Surrogate-model predictions

| Crystal | Symmetry | System | Method | Remark | Result |
|---|---|---|---|---|---|
| Al2O3 | No. 12 | W_i migration, θ-phase, charge state 0 | surrogate DFT-HSE06 | - | migration barrier 0.85 eV |
| wurtzite GaN | P63mc | B on Ga's site next to La on Ga's site | ML-DFT-HSE06 | - | pair binding energy (neutral defects, isolated defects minus complex) 0.57 eV |
| BN | F-43m | Mg on B's site next to Zr on B's site | ML-predicted DFT-HSE06 | shallow levels aren't counted | charge-state transition level (−/0) referenced to the VBM 5.23 eV |
| MgO | No. 225 | oxygen-vacancy-assisted migration of oxygen-site arsenic, rock-salt, charge state +1 | ML-estimated DFT-HSE06 | - | migration barrier 2.93 eV |
| GaInO4Zn | No. 10 | defect pair of the iron interstitial and the vanadium interstitial, ordered alloy phase | ML-estimated DFT-HSE06 | shallow levels aren't counted | charge-state transition level (0/+) under the CBM 0.14 eV |
| C | Fd-3m | W on C's site next to interstitial Cl | ML-predicted DFT-HSE06 | shallow levels aren't counted | charge-state transition level (−/0) referenced to the VBM 4.4 eV |
| diamond-cubic Ge | - | defect pair of a substitutional magnesium impurity and a substitutional sulfur impurity (Mg_Ge–S_Ge) | ML-predicted DFT-HSE06 | - | pair binding energy (neutral defects, isolated defects minus complex) 2.71 eV |
| bixbyite In2O3 | No. 206 | defect pair of selenium on the oxygen site and an oxygen interstitial (Se_O–O_i) | surrogate DFT-HSE06 | - | pair binding energy (Se_O⁰ + O_i⁰ -> (Se_O-O_i)⁰, isolated defects minus complex) 0.55 eV |
| zinc blende GaP | No. 216 | defect pair of aluminum on the gallium site and the hydrogen interstitial (Al_Ga–H_i) | estimated DFT-HSE06 | shallow levels aren't counted | charge-state transition level (−/+) referenced to the VBM 1.22 eV |
| CdTe | No. 216 | Cr_i migration, zinc-blende, charge state 0 | estimated DFT-r2SCAN | - | migration barrier 0.53 eV |
| zinc blende AlAs | - | defect pair of scandium on the aluminum site and the hydrogen interstitial (Sc_Al–H_i) | estimated DFT-HSE06 | - | pair binding energy (Sc_Al⁰ + H_i⁻ -> (Sc_Al-H_i)⁻, isolated defects minus complex) 0.28 eV |
| ZnSe | F-43m | Sn migration by the interstitial mechanism, zinc-blende, charge 0 | ML-estimated DFT-HSE06 | - | migration barrier 0.72 eV |
| zinc blende InP | No. 216 | defect pair of boron on the indium site and a missing indium atom (B_In–V_In) | ML-predicted DFT-HSE06 | shallow levels aren't counted | charge-state transition level (−/0) referenced to the VBM 0.58 eV |
| monoclinic O2Zr | - | defect pair of hafnium on the zirconium site and the iron interstitial (Hf_Zr–Fe_i) | estimated DFT-HSE06 | - | pair binding energy (Hf_Zr⁰ + Fe_i³⁺ -> (Hf_Zr-Fe_i)³⁺, isolated defects minus complex) 0.02 eV |
| beta-N4Si3 | - | defect pair of boron on the silicon site and the chromium interstitial (B_Si–Cr_i) | estimated DFT-HSE06 | - | pair binding energy (B_Si⁰ + Cr_i²⁺ -> (B_Si-Cr_i)²⁺, isolated defects minus complex) 2.34 eV |
| cubic BAs | F-43m | As on B's site next to interstitial Ni | estimated DFT-HSE06 | shallow levels aren't counted | charge-state transition level (+/2+) referenced to the VBM 0.69 eV |